These notes report only estimates from a machine-learned model of what the named methods would give, not calculations or measurements. Some random noise has been added.

In the ML-predicted r2SCAN description of Li at an interstitial site where NbIr meets SiGe (001) (remark: an idealized interface), the interface segregation energy (referenced to the dopant inside the semiconductor, negative if the best interface site attracts it) is -1.6 eV.
The predicted interfacial segregation energy for the Pd_i defect at the interface of Cr on Si (001) (remark: an idealized interface), using ML-predicted r2SCAN, is -2.1 eV.
The table lists the ML-predicted r2SCAN bulk-to-interface segregation energy for the Pd_i defect at the junction of Mo3Ge (A15) and Si (110) (remark: an idealized interface) as about -2.2 eV.
With ML-predicted r2SCAN, the energy of segregation (dopant at the optimal interface site minus dopant in the semiconductor) for the Si0.9Ge0.1O2/Si (001) heterointerface hosting Al on the Si sublattice (remark: an idealized interface; a learned potential made the glass) is -0.8 eV.
Entry for a pair made of O at an interstitial site and Sc replacing W in 2H-tungsten(IV) selenide: ML-predicted HSE06 E_bind (neutral defects, positive if bound) = 0.93 eV.
Question: For Se replacing O adjacent to Bi replacing Hf in monoclinic HfO<sub>2</sub> (P2<sub>1</sub>/c), what is the E<sub>b</sub> for neutral defects (isolated defects minus complex) in ML-predicted HSE06? Answer: 0.4 eV.
The table lists the ML-predicted HSE06 binding energy (positive if they attract) (between neutral defects) for a molybdenum interstitial defect complexed with a vanadium interstitial defect in zircon-type ZrSiO4 as about 1.2 eV.
Entry for a pair made of a hydrogen dopant on a phosphorus site and a carbon dopant on a phosphorus site in ZB InP: ML-predicted HSE06 pairing energy for neutral defects (> 0 is attractive) = about 1.0 eV.
In the case of a vacancy of Si next to interstitial Li in zinc-blende SiGe (F-43m, an ordered alloy), the E_bind (neutral defects, positive if bound) from ML-predicted HSE06 is about 1.8 eV.
